Learned estimates of DFT results.

We ran ML-DFT-r2SCAN on a neutral B vacancy in Ni2BRh4IBr (space group I4/mmm) (B-rich) and found that its formation energy is 2.04 eV.
We ran ML-DFT-r2SCAN on a neutral vacant O site (VO) in CdO7Si2Sr2 (space group #113) (O-rich conditions) and found that its formation energy is 4.89 eV.
We ran ML-DFT-r2SCAN on a neutral S vacancy in BaGe2S5 (space group Cmce) (S-rich) and found that its formation energy is 1.08 eV.
When a neutral Te vacancy in Sc3Y2Te (space group C2/m) (Te-rich) is calculated with ML-r2SCAN+rVV10, the formation energy is 4.23 eV.